## Sc2Zn3Ge21Te27 [R3m]
ML-r²SCAN+rVV10 results
static dielectric constant: 85

## a-Si$_{0.73}$Zn$_{0.22}$Zr$_{0.05}$O$_{1.78}$
ML-r²SCAN+rVV10 results
remark: a learned potential made the glass
formation energy relative to the pure elements: -2.8 eV atom⁻¹

## Sr$_{0.5}$Pb$_{0.5}$Zr$_{0.75}$Ti$_{0.25}$O$_3$/LaScO$_3$ on a (001) SrTiO$_3$ substrate
an ML model of a dielectric-dependent hybrid + SOC results
remark: this method failed a lab check
valence-band edge of Sr$_{0.5}$Pb$_{0.5}$Zr$_{0.75}$Ti$_{0.25}$O$_3$ above that of LaScO$_3$: 1.0 eV

## K3Ga2(PO4)3 [Pna21]
ML-r2SCAN results
estimated electronic band gap: 5.0 eV

## ordered Sr$_{1.5}$Ca$_{1.5}$Sc$_2$SeO$_5$ [P$\bar{4}$], Sr vacancy (V$_{Sr}$) diffusion, ion charge: 2, path: the easiest
ML-r²SCAN on a learned potential's paths results
migration energy: 1.3 eV

## ordered Mg$_{0.75}$Cd$_{0.25}$O [P6$_3$/mmc]
ML-r²SCAN+rVV10 results
estimated electronic band gap: 2.2 eV

## Ru(0001)/LiYF$_4$(112) (scheelite type) interface
ML-r²SCAN+rVV10 with HSE06 band edges results
Φ$_{Bn}$: 4.2 eV

## NiV2O6 [Pbcn]
ML-r²SCAN+U results
remark: without LO-TO splitting
highest-frequency Γ mode without LO–TO splitting: 908 cm⁻¹

## amorphous N55Y45 oxide
ML-r²SCAN+rVV10 results
remark: a learned potential made the glass
formation energy relative to the pure elements: -2.4 eV atom⁻¹

## C6H8N4O [P-3m1]
ML-r²SCAN+rVV10 results
estimated electronic band gap: 3.8 eV

## H1 I8 N8 Zr8 [Pmm2], (001) slab
ML-r²SCAN+rVV10 results
E$_{vac}$ − E$_F$: 4.4 eV

## ML BiOBr in contact with NiSi$_2$(110)
ML-r²SCAN+rVV10 with HSE06 band edges results
remark: this method failed a lab check
Φ$_{Bn}$: -0.2 eV

## Nb$_4$SiC$_3$ MAX phase
ML-r2SCAN results
electrical resistivity at 300 K: 48 μΩ cm

## Cd1 Sb4 Y5 [I4/m]
ML-r2SCAN results
electrical resistivity at 300 K: 48 μΩ cm

## LaRu$_2$ contact on N-terminated diamond(111)
ML-r2SCAN results
interfacial energy per unit area (γ$_{int}$): 3.6 J m⁻²

## ML BiOI in contact with ZrSiSe
ML-r²SCAN+rVV10 with HSE06 band edges results
remark: this method failed a lab check
Φ$_{Bn}$: 0.1 eV

## Bi$_2$Te$_2$S(0001) with a RbNdS$_2$(0001) overlayer
ML-r²SCAN+rVV10 results
remark: this method failed a lab check
ideal work of separation: 0.2 J m⁻²

## F1 La1 N2 Si1 [C222$_1$]
ML-r2SCAN results
shear modulus G: 68 GPa

## amorphous SiO2/HfO2 with an oxide layer of 50% Nd and 50% Mg
ML-r2SCAN results
remark: a learned potential made the glass; this method failed a lab check; the HfO2 is largely crystalline
Vth change: -0.49 V

## NaLiRuO3 [P63mc]
ML-r2SCAN results
formation energy: -1.6 eV atom⁻¹

## a-Sb$_{0.4}$Se$_{0.28}$As$_{0.17}$Te$_{0.15}$
ML-r²SCAN+rVV10 results
remark: a learned potential made the glass
mass per unit volume: 5.5 g/cm^3

## Ca1 Cs1 F6 Pb1 [P3]
ML-PBE0 results
static dielectric constant: 10

## ordered Rb$_{0.5}$Cs$_{0.5}$ZnSb [P$\bar{3}$m1]
ML-HSE06 results
estimated electronic band gap: 1.1 eV

## Cu15 S8 [P4mm], (100) slab
ML-r2SCAN results
E$_{surf}$: 0.4 J m⁻²

## Be1 Pt1 [P4/mmm], (101) slab
ML-RPBE results
energy of oxygen adsorption with the revised Perdew–Burke–Ernzerhof (RPBE) functional: -0.4 eV

## RuP$_2$(010) on MgTiO$_3$(0001)
ML-r²SCAN+rVV10 with HSE06 band edges results
valence-band edge of RuP$_2$ above that of MgTiO$_3$: 0.7 eV

## Al3 Ti2 [Cmm2], single Al ↔ Ti site swap, charge: 0
ML-r2SCAN results
formation energy of a close antisite pair: 1.3 eV

## F3 In1 Sr1 [R3m]
ML-r2SCAN results
remark: without LO-TO splitting
highest-frequency Γ mode without LO–TO splitting: 345 cm⁻¹

## Sn2S [Cmcm], (023) surface
ML-r2SCAN results
E$_{surf}$: 0.3 J m⁻²

## Fe1 Pd2 Ru1 [I4/mmm]
ML-r2SCAN results
bulk modulus B: 206 GPa

## ThSe(100)/Si$_2$CN$_4$(100) stack
ML-r²SCAN+rVV10 with HSE06 band edges results
remark: this method failed a lab check
Φ$_{Bn}$: 2.5 eV

## Zn0.625Cd0.375Te/MgS0.4375Te0.5625 on GaAs(001)
ML-HSE06 + SOC results
remark: this method failed a lab check
conduction-band edge of MgS$_{0.4375}$Te$_{0.5625}$ above that of Zn$_{0.625}$Cd$_{0.375}$Te: 0.1 eV